Machine-learning estimates, not calculations

{"compound": "HfO2", "space_group": "P21/c", "system": "interstitial Co diffusion, monoclinic, charge +1", "method": "ML-estimated HSE06", "energy barrier for diffusion (excluding formation) [eV]": 3.02}
{"compound": "β-Ga2O3", "system": "interstitial Li beside an extra, interstitial Ga atom", "method": "ML-HSE06", "neutral complex dissociation energy [eV]": -0.02}
{"compound": "monoclinic ZrO2", "space_group": "P21/c", "system": "Y_Zr substitutional defect as a nearest neighbour of Mn at an interstitial site", "method": "ML-HSE06", "remark": "shallow levels aren't counted", "ε(-1/-2) − E_V [eV]": 4.77}
{"compound": "MoS2", "space_group": "P63/mmc", "system": "interstitial hydrogen diffusion, bulk 2H, charge +1", "method": "ML-r2SCAN", "migration energy [eV]": 0.84}
{"compound": "alpha-Al2O3", "space_group": "R-3c", "system": "Be_Al substitutional defect directly beside substitutional Cl on the O site", "method": "surrogate HSE06", "reaction energy gain for Be_Al(0) + Cl_O(+1) → Be_Al–Cl_O(+1) [eV]": 1.2}
{"compound": "α-quartz SiO2", "space_group": "P3221", "system": "nearest-neighbour pair of the Sn-on-Si substitution and the O monovacancy", "method": "estimated HSE06", "pair binding energy (Sn_Si(-1) + v_O(-1) → Sn_Si–v_O(-2)) [eV]": 2.14}
{"compound": "α-GaN", "system": "Y on the Ga site beside substitutional Cd on the Ga sublattice", "method": "ML-estimated HSE06", "remark": "shallow levels aren't counted", "ε(0/-1) − E_V [eV]": 0.5}
{"compound": "rutile SnO2", "space_group": "P42/mnm", "system": "Hf_Sn-Mg_Sn pair", "method": "ML-predicted HSE06", "remark": "shallow levels aren't counted", "thermodynamic 0/-1 level above the valence band [eV]": 1.02}
{"compound": "rock-salt MgO", "system": "Co interstitial in charge state -1", "method": "ML-predicted r2SCAN", "migration barrier [eV]": 0.55}
{"compound": "rutile (TiO2)", "system": "complex of a Na_Ti substitution and Si replacing an O atom", "method": "ML-HSE06", "binding energy (positive if they attract) (between neutral defects) [eV]": 6.63}
{"compound": "4H-SiC", "system": "interstitial Cl in the first coordination shell of Al on the Si sublattice", "method": "surrogate HSE06", "equilibrium binding energy at the conduction band's bottom [eV]": 0}
{"compound": "sinoite (Si2N2O)", "system": "Hf_Si-Be_i complex", "method": "ML-estimated HSE06", "binding energy (positive if they attract) (between neutral defects) [eV]": 1.2}
{"compound": "C", "space_group": "Fd-3m", "system": "F_C with a neighbouring V_C [-1], diamond-cubic", "method": "surrogate r2SCAN", "migration barrier [eV]": 5.43}
{"compound": "cubic GaAs", "system": "Be on Ga's site next to Li on Ga's site", "method": "ML-estimated HSE06", "pair binding energy for a Fermi level at the conduction band's bottom [eV]": -0.61}
{"compound": "zinc-blende ZnSe", "space_group": "F-43m", "system": "one Fe atom in place of a host Zn atom adjacent to the V_Se defect", "method": "ML-estimated HSE06", "equilibrium binding energy at mid-gap [eV]": 0.26}
{"compound": "zinc-blende SiGe", "system": "complex of a Li atom at an interstitial site and a Ni interstitial, an ordered alloy", "method": "ML-estimated HSE06", "binding energy of the neutral pair [eV]": 0.14}